| Compound | Space group | System | Method | Remark | Result |
|---|---|---|---|---|---|
| CuGePS | R3m | carbon substituting for phosphorus (CP) | ML-HSE | further charges may be stable | (0/-) charge transition level above the VBM 0.1 eV |
| Mo₃WI₁₆O₄ | F222 | - | ML-r²SCAN | - | estimated band gap Eg 0.3 eV |
| Ba | Im-3m | dilute Si solute | ML-r²SCAN | - | solution energy relative to the elemental solute -0.2 eV |
| Ca2Cu2HfS5 | Pm | - | ML-r²SCAN+rVV10 | - | αV/3 at room temperature 13 ppm/°C |
| Ca12La3In2P13 | C2/c | neutral In vacancy, In-rich | ML-r²SCAN+rVV10 | - | defect formation energy 3.0 eV |
| La₄YGaAsN₅ | P1̄ | - | ML-r²SCAN+rVV10 | - | electron effective mass m* 0.6 mₑ |
| P₄S₆ (tetraphosphorus hexasulfide) | P2₁/m | - | ML-r²SCAN+rVV10 | - | hole effective mass 1.6 mₑ |
| Hf₅Ga₃/AlN (0001) | - | - | ML-r²SCAN | - | interfacial energy γ 1.9 J m-2 |
| GaP₁₋ₓSbₓ (x = 0.5)/AlAs, (001) orientation, at the in-plane lattice constant of InAs₀.₆₂₅P₀.₃₇₅ | - | - | ML-HSE06 + spin-orbit coupling | this method failed a lab check | VBM of GaP₀.₅Sb₀.₅ relative to AlAs 0.7 eV |
| La3AuS6 | P-1 | - | ML-r²SCAN+rVV10 | - | electron effective mass m* 1.2 mₑ |
| Y₂Se₂S | I4₁md | - | ML-r²SCAN and r²SCAN+rVV10 | - | high-frequency dielectric constant ε∞ 6.3 |
| K₃TaPo₃Se | R3m | - | ML-r²SCAN | - | static relative permittivity 8 |
| melt-quenched amorphous SiO₂-Ga₂O₃ (molar ratio 78.8:21.2) | - | - | ML-r²SCAN+rVV10 | a learned potential made the glass | Young's modulus 64 GPa |
| Ho₂TeS₂ | Immm | - | ML-r²SCAN | without LO-TO splitting | highest phonon wavenumber at q = 0 (without LO–TO splitting) 301 cm-1 |
| columbite CaNb₂O₆ (100)/paraelectric BaAl₂O₄ (101̄0) heterojunction, fit 2 | - | - | ML-r²SCAN+rVV10 with HSE06 band edges | - | VBM of CaNb₂O₆ relative to BaAl₂O₄ -0.2 eV |
| Gd₃V₃Ga₃Co₂F₂₄ | Cmce | - | ML-r²SCAN+U and HSE06 | - | high-frequency dielectric constant ε∞ 2.5 |
| Sc₂MgN(0001) surface | P6₃/mmc | - | ML-RPBE | - | energy of carbon adsorption with the revised Perdew–Burke–Ernzerhof (RPBE) functional 1.7 eV |
| AlₓGa₁₋ₓN (x = 0.8125)/In₀.₁₈₇₅Al₀.₆₂₅Ga₀.₁₈₇₅N, (0001) orientation, at the in-plane lattice constant of In₀.₁₂₅Al₀.₈₇₅N | - | - | ML-HSE06 + spin-orbit coupling | this method failed a lab check | CBM of In₀.₁₈₇₅Al₀.₆₂₅Ga₀.₁₈₇₅N relative to Al₀.₈₁₂₅Ga₀.₁₈₇₅N -0.9 eV |
| CaLaGa₄(101̄0) surface | P6/mmm | - | ML-r²SCAN | - | WF 2.9 eV |
| Hg₃Cd₄Se₆I₂ | Cm | - | ML-r²SCAN+rVV10 | - | bulk elastic modulus 32 GPa |
| BaTeS3 | Pnma | As on S's site | ML-r²SCAN+rVV10 with HSE06 band edges | further charges may be stable | (0/-) charge transition level above the VBM 1.4 eV |
| AlN | F-43m | V on Al's site | ML-r²SCAN with HSE06 band edges | further charges may be stable | (+/0) charge transition level above the VBM 2.8 eV |
| Ag₂CdSnTe₂Se₂(001) surface | C2 | from the bulk band edges | ML-HSE | - | valence band maximum below the vacuum level 5.5 eV |
| SrCa₄Si₂N₆ | C2/m | - | ML-r²SCAN | - | ΔEf -1.3 eV atom⁻¹ |